Estimates, from a fitted model

For each compound: ML-estimated energy of formation [eV/atom]; ML-estimated volume per atom [Å³ per atom]; ML-estimated Young's modulus [GPa]; ML-estimated Debye temperature [K]
Co2TmIn -0.35 16.97 132 290
PdAlCu -0.57 13.56 141 330
Rb8WC3O12 -2.0 18.18 32.1 220
Nb2Ru -0.24 16.29 244 390
Sn3Os -0.06 21.7 136 260
Co4Sb2Se9 -0.38 19.83 96 270
Cu0.995Se0.005 -0.01 11.79 127 340
SmTl0.08Co0.92O2.982 -2.6 10.85 214 440
Mg2Sb (space group P-62m, No. 189) -0.37 24.7 48.3 250
Sb4SrTa2 -0.46 26.1 81 200
TmC3O9 -1.9 14.39 42.7 320
Ba3P2 -1.2 34.8 42.5 190
NdAl3H12 -0.17 10.87 61 500
Pr2ScP3 -1.7 23.1 133 370
NbO4 -1.8 14.78 59 300
YGe2 -0.66 20.6 86 280
Yb2WO6 -3.2 12.10 194 400
CsGdTi2Cu2F16 -3.2 14.85 50 280
Sr3InRhO6 -2.4 13.86 155 410
LiLuH4 -0.56 9.03 109 450
EuVH7 -0.27 9.45 65 370
CaV2Cu2O8 -2.1 12.67 93 420
Zr2Sc -0.09 23.7 87 290
BaNi3 -0.07 17.96 79 230